Predictions of a model fitted to DFT for real and hypothetical materials (not calculations):

[an ML model of the study of adsorption in HSE06 (starting from r²SCAN's structures)] LaIn(BO3)2 (space group R-3), (10-14) surface: H adsorption energy (HSE06) = 0.51 eV